Estimates, from a fitted model

For each compound: ML-estimated band-gap energy [electron volts]; ML-estimated Debye temperature [K]
Eu3Be5H16: 2.28 443
Fe₂In₂Te₅: 0.83 162
Na₀.₀₁Ag₂.₉₉AsS₄: 1.73 193
NaEuLaTe₀.₀₆S₂.₉₄: 2.08 259
Ba₀.₁Sr₀.₉TaNO₂: 2.14 470
Mg₈S₁₅Si₂Tb₂: 3.52 359
SnTe₀.₅₅Se₀.₄₅: 0.38 186
O₃Sr₅: 1.01 232
Cs₄HgSe₃.₂Ge₀.₈HO₀.₅: 2.06 119
Sc0.25Tb0.75CuCa0.03O2: 3.47 347
Rb₁.₈K₀.₂IrCl₆: 1.62 141
Cl₂I₂KSSm: 2.45 145
Sn₀.₈Ge₀.₂S₂: 2.69 205
O₂P₂S₃Sr₂: 3.15 264
Cd₀.₀₆Mg₀.₉₄Te: 3.29 195
Tb₀.₂Tm₀.₈PS₄: 2.83 259